{"compound": "Sc4SnSiC2", "space_group": "P-6m2", "method": "ML-r²SCAN", "estimated band gap [eV]": 0.00}
{"compound": "amorphous In21Ge79", "method": "ML-r2SCAN with HSE06's shift", "remark": "a learned potential made the glass; this method failed a lab check", "estimated Tauc gap [eV]": 0.28}